A fitted model's guesses for possibly hypothetical materials (not first-principles results)

selenium in copper at 650 K / ML-r2SCAN / free energy of grain boundary segregation -0.8 eV
germanium in nickel at 650 K / ML-r2SCAN / free energy of grain boundary segregation -0.4 eV
mercury in nickel at 600 K / ML-r2SCAN / free energy of grain boundary segregation -0.8 eV
scandium in iridium at 700 K / ML-r2SCAN / free energy of grain boundary segregation -0.6 eV
Nb in Ni at 750 K / ML-r2SCAN / free energy of grain boundary segregation -0.6 eV
nickel in titanium at 500 K / ML-r2SCAN / free energy of grain boundary segregation -0.6 eV
Mn in Rh at 500 K / ML-r2SCAN / free energy of grain boundary segregation -0.1 eV
zirconium in aluminum at 400 K / ML-r2SCAN / free energy of grain boundary segregation -0.5 eV
magnesium in nickel at 400 K / ML-r2SCAN / free energy of grain boundary segregation -0.6 eV
selenium in ruthenium at 400 K / ML-r2SCAN / free energy of grain boundary segregation -1.3 eV
calcium in ruthenium at 900 K / ML-r2SCAN / free energy of grain boundary segregation -1.1 eV
calcium in aluminum at 800 K / ML-r2SCAN / free energy of grain boundary segregation -1.1 eV
Ta in Au at 900 K / ML-r2SCAN / free energy of grain boundary segregation -0.1 eV
N in Cu at 850 K / ML-r2SCAN / free energy of grain boundary segregation -0.6 eV
nitrogen in ruthenium at 500 K / ML-r2SCAN / free energy of grain boundary segregation -1.2 eV
V in Ni at 800 K / ML-r2SCAN / free energy of grain boundary segregation -0.2 eV
lead in iridium at 700 K / ML-r2SCAN / free energy of grain boundary segregation -1.3 eV
mercury in platinum at 600 K / ML-r2SCAN / free energy of grain boundary segregation -0.3 eV
mercury in copper at 400 K / ML-r2SCAN / free energy of grain boundary segregation -0.6 eV
platinum in aluminum at 850 K / ML-r2SCAN / free energy of grain boundary segregation -0.6 eV
lead in gold at 600 K / ML-r2SCAN / free energy of grain boundary segregation -0.5 eV
P in Ir at 750 K / ML-r2SCAN / free energy of grain boundary segregation -1.8 eV
selenium in titanium at 400 K / ML-r2SCAN / free energy of grain boundary segregation -0.6 eV
bismuth in copper at 500 K / ML-r2SCAN / free energy of grain boundary segregation -1.0 eV